Neural-network predictions:

(112̄4)-oriented indium antimonide surface [P6₃/mmc, #194]; ML-r2SCAN; surface energy σ: 0.35 J/m2
BaLa₂CdO₅ (barium lanthanum cadmium oxide) [P4/mbm, #127]; ML-r2SCAN; predicted band gap: 3.03 eV